ML estimates for possibly hypothetical materials (not calculations)

Calculations on Pd2OsTe6 (space group P-31m) with ML-r2SCAN+rVV10 yield an ε″ (interband, 1.5 eV) of 32.

With ML-DFT (r2SCAN), we obtain for Ti5Ni2Pt (space group I4/mcm) an ε″ (interband, 1.5 eV) of 28.

Calculations on RbGeAsPdCl (space group Ibam) with ML-DFT (r2SCAN) yield an ε″ (interband, 1.5 eV) of 4.0.

Calculations on Mo4SiP10 (space group P2) with ML-DFT (r2SCAN) yield an ε″ (interband, 1.5 eV) of 8.

With ML-DFT (r2SCAN), we obtain for Ni4Se (space group Fdd2) an ε″ (interband, 1.5 eV) of 29.

Calculations on CaRh3GaO (space group P4/mbm) with ML-DFT (r2SCAN) yield an ε″ (interband, 1.5 eV) of 24.

Calculations on Ba4Co2O (space group I4/mmm) with ML-DFT (r2SCAN) yield an ε″ (interband, 1.5 eV) of 13.

Calculations on CaHfIr2Ge (space group I-4m2) with ML-DFT (r2SCAN) yield an ε″ (interband, 1.5 eV) of 15.